Machine-learning estimates, not calculations

A defect pair of a lanthanum-on-hafnium substitution and interstitial oxygen in monoclinic HfO2 was studied in ML-hybrid DFT (HSE06), where its association energy ((La_Hf-O_i)[0] formed from La_Hf[-] + O_i[+], positive = bound) equals 0.92 eV.